Estimated by a model fitted to DFT

| Crystal | Space group | Case | Functional | Result |
|---|---|---|---|---|
| zinc-blende AlAs | - | nearest-neighbor pair of Sr on the Al site and Ge in place of one Al atom | ML-estimated HSE06 | binding energy (positive if they attract) (between neutral defects) 2.04 eV |
| 4H-SiC | P63mc | silver at a carbon site next to an extra, interstitial oxygen atom | ML-HSE06 | defect-pair binding energy for Ag_C(-3) + O_i(0) → Ag_C–O_i(-3) 0.58 eV |
| diamond cubic Si | Fd-3m | nearest-neighbour pair of an extra N atom between lattice sites and Pt on the Si sublattice | surrogate HSE06 | neutral-state association energy 1.47 eV |
| bixbyite In2O3 | Ia-3 | nearest-neighbor pair of an extra, interstitial F atom and a P atom occupying an In site | ML-estimated HSE06 | neutral-state association energy 2.62 eV |
| β-Ga2O3 | - | first-neighbour pair formed by interstitial Ni and the Mg-on-Ga substitution | ML-estimated HSE06 | binding energy of the neutral pair 3.2 eV |
| alpha-GaN | - | C_Ga-Fe_i complex | ML-HSE06 | binding energy at E_F = mid-gap 0.83 eV |
| anatase TiO2 | - | substitutional germanium on the titanium sublattice beside carbon substituting for titanium | surrogate HSE06 | binding energy of the complex formed via C_Ti(+1) + Ge_Ti(0) → C_Ti–Ge_Ti(+1) 0.24 eV |
| α-quartz SiO2 | - | nearest-neighbour pair of interstitial Cr and interstitial F | ML-HSE06 | charge-conserving binding energy for Cr_i(+2) + F_i(-1) → Cr_i–F_i(+1) 3.08 eV |
| zinc-blende GaAs | - | nearest-neighbor pair of Re replacing a Ga atom and substitutional C on the As sublattice | ML-HSE06 | binding energy at E_F = the valence band's top 0.61 eV |
| 2H-MoS2 | P63/mmc | nearest-neighbor pair of a K interstitial and C in place of one S atom | estimated HSE06 | binding energy for E_F pinned at the valence band's top 0.36 eV |
| α-Al2O3 | - | one Zn atom in place of a host Al atom with one Ag atom in place of a host Al atom as its nearest neighbour | ML-estimated HSE06 | binding energy of the pair in charge state -2 -0.13 eV |
| baddeleyite (ZrO2) | - | first-neighbour pair formed by the In-on-Zr substitution and one Cu atom in place of a host Zr atom | surrogate HSE06 | binding energy (attraction positive) for Cu_Zr(-2) + In_Zr(-1) → Cu_Zr–In_Zr(-3) -0.1 eV |
| wurtzite ZnO | - | Cl_O-Ta_Zn complex | ML-predicted HSE06 | pair binding energy for a Fermi level at the valence band's top -1.61 eV |
| wurtzite AlN | - | C substituting for Al next to a Mn_Al substitution | ML-HSE06 | defect-pair binding energy for C_Al(+1) + Mn_Al(+2) → C_Al–Mn_Al(+3) -0.17 eV |
| tetragonal SrTiO3 | I4/mcm | nearest-neighbor pair of substitutional Y on the Ti sublattice and Ba on the Ti site | ML-estimated HSE06 | defect-pair binding energy for Ba_Ti(0) + Y_Ti(-1) → Ba_Ti–Y_Ti(-1) 0 eV |
| quartz-type GeO2 | - | Ge on O's site next to W on Ge's site | ML-estimated HSE06 | binding energy (positive if they attract) (Ge_O(0) + W_Ge(+2) → Ge_O–W_Ge(+2)) 1.67 eV |
| m-HfO2 | - | 1NN complex of N on the O sublattice with Ni at an interstitial site | estimated HSE06 | binding energy in the neutral charge state 2.44 eV |
| crystalline InGaZnO4, with Ga and Zn ordered in rows | - | Nb at a site normally held by Zn and N on the O sublattice side by side | surrogate HSE06 | binding energy (positive if they attract) (N_O(+4) + Nb_Zn(+3) → N_O–Nb_Zn(+7)) -2.58 eV |
| CaF2 | Fm-3m | substitutional Nb on the Ca sublattice next to substitutional Y on the Ca sublattice | estimated HSE06 | binding energy (positive if they attract) (Nb_Ca(+1) + Y_Ca(+1) → Nb_Ca–Y_Ca(+2)) -0.19 eV |
| diamond | - | complex of a Sb atom occupying a C site and a C vacancy | surrogate HSE06 | charge-conserving binding energy for Sb_C(+1) + v_C(-2) → Sb_C–v_C(-1) 11.6 eV |
| In0.5Ga0.5As, with In and Ga in alternate (001) planes (the real alloy is mostly random) | - | empty As lattice site with Hf on the Ga sublattice as its nearest neighbour | ML-estimated HSE06 | binding energy (positive if they attract) (Hf_Ga(+1) + v_As(+1) + e⁻ → Hf_Ga–v_As(+1)) 0.08 eV |
| bulk hexagonal BN | - | Ga at a N site paired with Si in place of one B atom | ML-estimated HSE06 | binding energy evaluated at mid-gap 1.51 eV |
| β-Si3N4 | - | single Ag atom replacing Si adjacent to C on the N sublattice | ML-predicted HSE06 | stabilization energy of the pair in Ag_Si(-1) + C_N(+1) → Ag_Si–C_N(0) 2.5 eV |
| alpha-SnO | - | Cl_O-Na_i complex | ML-estimated HSE06 | binding energy at E_F = the valence band's top -0.17 eV |